Surrogate-model predictions for real and hypothetical materials (not first-principles results).

Task: estimate the ML-r2SCAN result for the Mo host with Al solute at T = 550 K.
Answer: Gibbs free energy of grain boundary segregation -0.24 eV

Task: estimate the ML-r2SCAN result for the Ag host with Zn solute at T = 500 K.
Answer: Gibbs free energy of grain boundary segregation -0.14 eV